Within ML-r2SCAN, Pd4PtIn5 (P4/mmm) is found to have a maximum Drude plasma frequency of 7.48 eV.